Task: estimate the ML model of the study of adsorption in HSE06 (starting from r2SCAN+rVV10's structures) result for Rb$_{4}$GaAs$_{7}$(101) surface [#81].
Answer: E$_{ads}$(S) from HSE06 -0.6 eV

Q: What does ML-r²SCAN give for HfPt$_{12}$In$_{3}$(114) surface [#123]?
A: The ΔE_CH$_{3}$* (r2SCAN) is 0.4 eV.